Estimates, from a fitted model

Columns: ML-estimated average volume per atom [Å³/atom]; ML-estimated enthalpy of formation [eV/atom]; ML-estimated Debye temperature Θ_D [K]; ML-estimated thermal conductivity [W/(m K)]; ML-estimated highest optical phonon frequency [cm-1]
As3IO15Pb2Re2 | 15.72 -1.46 241 1.33 1027
MnH4CON (Pbca) | 9.49 -0.63 364 2.17 3170
Sr0.6Ca0.4P | 26.5 -1.21 326 2.18 390
H2Mg4O9Ti2 | 9.75 -2.82 661 4.00 1816
PTa6 | 17.03 -0.33 271 4.74 407
H4Li2O6SeSi7 | 15.31 -1.42 382 3.10 1970
AsBiF8 (P21/m) | 14.80 -2.26 213 0.89 751
La2Mn2O7 | 11.84 -2.90 482 3.43 687